formula & symmetry & method & daylight through a 10 nm film [%] \\
\hline
LaBiSe & I4/mmm & ML-r2SCAN+rVV10 & 55.6 \\